Surrogate-model predictions

Formula	Theory	Remark	Result
Ta(110) grown on LiO(11-20)	ML-predicted r²SCAN+rVV10	this method failed a lab check: work of separation	separation work 6.1 J/m^2
YPt3(100) grown on YSe(100)	ML-predicted r²SCAN+rVV10	-	separation work 3.3 J/m^2
NdMg2(111) grown on CrCl3(0001)	ML-predicted r²SCAN+rVV10	this method failed a lab check: work of separation	separation work 1.1 J/m^2
Fd-3m NdMg2(111) on R-3m PdCoO2(0001)	ML-predicted r²SCAN+rVV10	-	separation work 5 J/m^2
La(111) coating on Ta3N5(110)	ML-predicted r²SCAN+rVV10	this method failed its lab check	ideal work of separation (W_sep) 2.2 J/m^2
Ho2O2Se(0001) grown on GaAsO4(0001)	ML-predicted r²SCAN+rVV10	-	separation work 1.5 J/m^2
YCu5(11-21) grown on IrO2(100)	ML-predicted r²SCAN+rVV10	-	separation work 3.5 J/m^2
monoclinic MoO2(100) grown on PdCoO2(0001)	ML-predicted r²SCAN+rVV10	-	separation work 2.9 J/m^2
I-43d Bi4Ge3O12(110) on Ia-3 Dy2O3(110)	ML-predicted r²SCAN+rVV10	-	separation work 2 J/m^2
MgB2(10-11) grown on YAg(110)	ML-predicted r²SCAN+rVV10	-	separation work 2.4 J/m^2
TiSi(001) grown on Nb3Ge(111)	ML-predicted r²SCAN+rVV10	-	separation work 3.8 J/m^2
ScNiSb(110) grown on Y2Si2O7(010)	ML-predicted r²SCAN+rVV10	-	separation work 1.1 J/m^2
Cu(100) grown on Mo2N(001)	ML-predicted r²SCAN+rVV10	-	separation work 3 J/m^2
TiN(001) coating on Ta2O5(111)	ML-predicted r²SCAN+rVV10	this method failed a lab check: a work of adhesion's change between two substrates	ideal work of separation (W_sep) 1.1 J/m^2
V3Sb(100) grown on Ti9Se2(010)	ML-predicted r²SCAN+rVV10	-	separation work 2.9 J/m^2
Pm-3m PaIr3(100) on Fm-3m Pd(111)	ML-predicted r²SCAN+rVV10	-	separation work 4.5 J/m^2